ML-HSE06+SOC predicts that the GaAsSb (Sb content 62.5%)–MgS heterointerface, (110) orientation, at the in-plane lattice constant of Zn0.575Cd0.425Se (remark: this method failed a lab check) has a VBO (GaAs0.375Sb0.625 − MgS) of 2.5 eV.

ML-HSE06+SOC gives the Si–InGaP (In content 18.75%) heterointerface, (110) orientation, at the in-plane lattice constant of GaAs (remark: this method failed a lab check) a VBO (Si − In0.1875Ga0.8125P) of 0.3 eV.

ML-HSE06+SOC gives the InAlAs (In content 56.25%)–AlAs heterointerface, (001) orientation, at the in-plane lattice constant of InP (remark: this method failed a lab check) a VBO (In0.5625Al0.4375As − AlAs) of 0.2 eV.

ML-HSE06+SOC gives the ZnSTe (Te content 68.75%)–GaAsP (P content 18.75%) heterointerface, (001) orientation, at the in-plane lattice constant of GaAs0.5625P0.4375 (remark: this method failed a lab check) a VBO (ZnS0.3125Te0.6875 − GaAs0.8125P0.1875) of 0.1 eV.

ML-HSE06+SOC gives the MgZnO (Mg content 31.25%)–AlN heterointerface, (10−10) orientation, at the in-plane lattice constant of Al0.375Ga0.625N (remark: this method failed a lab check) a VBO (Mg0.3125Zn0.6875O − AlN) of 0.6 eV.

ML-HSE06+SOC predicts that the SiSn (Sn content 9.375%)–AlAs heterointerface, (110) orientation, at the in-plane lattice constant of GaAs (remark: this method failed a lab check) has a VBO (Si0.90625Sn0.09375 − AlAs) of 0.7 eV.

ML-HSE06+SOC gives the GaAsSb (Sb content 56.25%)–In0.5Al0.1875Ga0.3125As heterointerface, (110) orientation, at the in-plane lattice constant of InP (remark: this method failed a lab check) a VBO (GaAs0.4375Sb0.5625 − In0.5Al0.1875Ga0.3125As) of 0.6 eV.

ML-HSE06+SOC predicts that the GaAsSb (Sb content 18.75%)–CdMgSe (Cd content 43.75%) heterointerface, (001) orientation, at the in-plane lattice constant of GaAs (remark: this method failed a lab check) has a VBO (GaAs0.8125Sb0.1875 − Cd0.4375Mg0.5625Se) of 1.5 eV.

ML-HSE06+SOC gives the In0.125Ga0.875As0.625Sb0.375–Cd0.375Mg0.625S0.125Se0.6875Te0.1875 heterointerface, (110) orientation, at the in-plane lattice constant of InP (remark: this method failed a lab check) a VBO (In0.125Ga0.875As0.625Sb0.375 − Cd0.375Mg0.625S0.125Se0.6875Te0.1875) of 1.4 eV.

ML-HSE06+SOC predicts that the In0.0625Al0.25Ga0.6875As–GaAs heterointerface, (110) orientation, at the in-plane lattice constant of GaAs (remark: this method failed a lab check) has a VBO (In0.0625Al0.25Ga0.6875As − GaAs) of -0.1 eV.

ML-HSE06+SOC predicts that the In0.75Ga0.25As0.375P0.625–Al0.625Ga0.375P0.75Sb0.25 heterointerface, (001) orientation, at the in-plane lattice constant of GaAs (remark: this method failed a lab check) has a VBO (In0.75Ga0.25As0.375P0.625 − Al0.625Ga0.375P0.75Sb0.25) of 0.1 eV.

ML-HSE06+SOC gives the Hg0.25Zn0.6875Cd0.0625S0.5Se0.5–InAlAs (In content 62.5%) heterointerface, (001) orientation, at the in-plane lattice constant of InP (remark: this method failed a lab check) a VBO (Hg0.25Zn0.6875Cd0.0625S0.5Se0.5 − In0.625Al0.375As) of -0.6 eV.

ML-HSE06+SOC predicts that CdSe/Hg0.5625Zn0.25Mg0.1875S on GaAs(001) (remark: this method failed a lab check) has a VBO (CdSe − Hg0.5625Zn0.25Mg0.1875S) of 0.5 eV.

ML-HSE06+SOC gives the InAlAs (In content 25%)–In0.1875Al0.75Ga0.0625As heterointerface, (001) orientation, at the in-plane lattice constant of InP (remark: this method failed a lab check) a VBO (In0.25Al0.75As − In0.1875Al0.75Ga0.0625As) of 0.0 eV.

ML-HSE06+SOC gives the MgSSe (Se content 81.25%)–In0.8125Ga0.1875As0.0625P0.9375 heterointerface, (001) orientation, at the in-plane lattice constant of InP (remark: this method failed a lab check) a VBO (MgS0.1875Se0.8125 − In0.8125Ga0.1875As0.0625P0.9375) of -1.5 eV.

ML-HSE06+SOC predicts that the Si0.28125Ge0.65625Sn0.0625–Si heterointerface, (001) orientation, at the in-plane lattice constant of Ge0.9Sn0.1 (remark: this method failed a lab check) has a VBO (Si0.28125Ge0.65625Sn0.0625 − Si) of 0.3 eV.

ML-HSE06+SOC predicts that the AlAs–Al0.375Ga0.625As0.75P0.25 heterointerface, (001) orientation, at the in-plane lattice constant of GaP0.9375Sb0.0625 (remark: this method failed a lab check) has a VBO (AlAs − Al0.375Ga0.625As0.75P0.25) of -0.2 eV.

ML-HSE06+SOC gives In0.5Ga0.5P/In0.0625Al0.9375As0.4375P0.5625 on GaAs(001) (remark: this method failed a lab check) a VBO (In0.5Ga0.5P − In0.0625Al0.9375As0.4375P0.5625) of 0.2 eV.

ML-HSE06+SOC gives the InAsSb (Sb content 6.25%)–In0.5625Al0.4375As0.6875Sb0.3125 heterointerface, (001) orientation, at the in-plane lattice constant of InAs (remark: this method failed a lab check) a VBO (InAs0.9375Sb0.0625 − In0.5625Al0.4375As0.6875Sb0.3125) of 0.0 eV.

ML-HSE06+SOC gives CdTe/Hg0.3125Mg0.6875Se0.3125Te0.6875 on Zn0.1875Cd0.8125Te(001) (remark: this method failed a lab check) a VBO (CdTe − Hg0.3125Mg0.6875Se0.3125Te0.6875) of 0.4 eV.

ML-HSE06+SOC predicts that the SiGe (Ge content 18.75%)–AlP heterointerface, (110) orientation, at the in-plane lattice constant of GaAs (remark: this method failed a lab check) has a VBO (Si0.8125Ge0.1875 − AlP) of 0.9 eV.

ML-HSE06+SOC predicts that the InAs–InGaSb (In content 18.75%) heterointerface, (001) orientation, at the in-plane lattice constant of In0.625Ga0.375P (remark: this method failed a lab check) has a VBO (InAs − In0.1875Ga0.8125Sb) of -0.8 eV.

ML-HSE06+SOC predicts that the ZnSe–Zn0.5Cd0.5Se0.5625Te0.4375 heterointerface, (001) orientation, at the in-plane lattice constant of GaAs (remark: this method failed a lab check) has a VBO (ZnSe − Zn0.5Cd0.5Se0.5625Te0.4375) of -0.8 eV.

ML-HSE06+SOC predicts that the ZnO–In0.1875Al0.5Ga0.3125N heterointerface, (0001) orientation, at the in-plane lattice constant of GaN (remark: this method failed a lab check) has a VBO (ZnO − In0.1875Al0.5Ga0.3125N) of 0.2 eV.